* V$_4$CrCu$_3$ in I4/mcm: ML-DFT (r2SCAN) lead of parallel spins over the best other order -117 meV per magnetic atom
* SrBaNiH4 in P213: ML-DFT (r2SCAN) vibrational free energy (100 K) 99 meV/atom
* Lu$_2$InCo$_3$C$_6$O$_{18}$ in R$\bar{3}$: ML-r2SCAN+U elastic constant (C12) 100 GPa
* Tl2Os(NO)(NO2)2F3 in P21/m: ML-r2SCAN shifted to the HSE06 gap refractive index at long wavelengths 1.9
* Rb3Zn2F7 in C2, (311) surface, from the bulk band edges: ML-hybrid DFT (HSE06) electron affinity 0.9 eV
* Sr2GaHP4O14 in P-1: ML-hybrid DFT (HSE06) reflectance below the gap 0.057
* LaCoN in P42/mmc: ML-r2SCAN+rVV10 states at Fermi level 0.25 per eV per atom
* CaHf$_2$MoO$_8$ in Cmmm: ML-DFT (r2SCAN) hole mass (along c) 2.4 m_e
* AlTa6Ru5 in Cmmm: ML-DFT (r2SCAN) interband ε2 (0.75 eV) 52
* K2SnCr2O8 in R-3m, (11-20) surface, from the bulk band edges: ML-hybrid DFT (HSE06) electron affinity 4.3 eV
* K$_2$EuWO$_4$(NbO$_4$) in Ibca: ML-DFT (r2SCAN) cohesive energy 5.8 eV/atom
* TiPt$_6$Cd in P4/mmm, neutral vacancy on the Ti sublattice (VTi): ML-DFT (r2SCAN) change of the net moment by a vacancy 0.00 μB
* Sr10Y5Mg5Si2N3 in Pm: ML-r2SCAN+rVV10 sunlight absorbed by an opaque piece 51 %
* BeCdSi2P4 in I-4, Cr on Cd's site: ML-r2SCAN with HSE06 band edges (remark: further charges may be stable) transition level below conduction band (+1/0) 1.5 eV
* Cu$_2$Fe$_3$Sb(VO$_4$)$_6$ in P1: ML-hybrid DFT (HSE06) estimated band gap with spin-orbit coupling 3.2 eV
* BaSrZn in P4/nmm: ML-DFT (r2SCAN) daylight through a 10 nm film 49 %
* Y$_4$HfGa$_2$Ni$_6$Ag in Pmc2$_1$: ML-DFT (r2SCAN) highest plasma frequency 3.8 eV
* K2HgHfO4 in P2/m: ML-DFT (r2SCAN) density 6.9 g/cm³
* BiMoO$_4$ in Cmcm: ML-r2SCAN+U highest plasma frequency 3.7 eV
* SrRh2Br4 in P21/m: ML-r2SCAN+U and HSE06 ionic permittivity 3.0
* La$_2$MoO$_6$ in P$\bar{1}$: ML-r2SCAN shifted to the HSE06 gap refractive index at 589 nm 2.2
* Cmcm V2B3(010) on Pm-3m Ni3Si(100): ML-r2SCAN+rVV10 shortest distance across 2.2 Å
* SrZn$_3$(BO$_3$)$_2$Cl$_2$ in P$\bar{3}$: ML-DFT (r2SCAN) highest longitudinal phonon frequency at gamma 1389 cm-1
* CdGa$_2$GeAs$_4$ in I$\bar{4}$2m: ML-r2SCAN+rVV10 estimated band gap with spin-orbit coupling 0.3 eV